CuGaGe<sub>4</sub> (I4/mcm, #140) was studied in ML-r2SCAN, where its crystallographic density D<sub>x</sub> equals 6.3 g cm⁻³.